Output of a DFT surrogate for materials that may not exist:

We ran ML-DFT-r2SCAN on Ca3 Ge4 Pd4 (Immm, orthorhombic) and found that its plasma frequency is 4.12 eV.